Estimates, from a fitted model

For each compound: ML-estimated linear thermal expansion coefficient [10⁻⁶/K]; ML-estimated Debye temperature [K]; ML-estimated bulk modulus K [GPa]; ML-estimated heat of formation [eV/atom]
HfSe3O8 (Ia-3, No. 206) = 19.5, 264, 30, -1.62
Cu0.16Zn0.84O = 5.2, 398, 140, -1.64
In3Mo5 = 8.9, 330, 160, 0.11
Pd0.77W0.23 = 9.3, 327, 230, -0.08
AsC = 15.6, 418, 61, 0.36
La4MoZn3 = 11.1, 180, 51, -0.21
Mn0.4Zn0.6O = 7.7, 436, 140, -1.90
B25Mo2 = 6.4, 1058, 240, -0.12
Mo0.94V0.06 = 5.6, 453, 260, -0.02
ZrBi2 = 12.9, 211, 80, -0.46
Ba0.8Zn0.2S = 15.5, 243, 48, -2.11
Ta0.75Zr0.25C0.94 = 7.2, 614, 310, -0.86
PbO1.868Te0.1 = 10.4, 256, 100, -1.09
BiCrTe0.8W0.2O6 = 5.5, 408, 140, -1.66
NaNbTe3 = 22.0, 149, 29, -0.62
Gd3AlO6 = 9.2, 419, 150, -3.74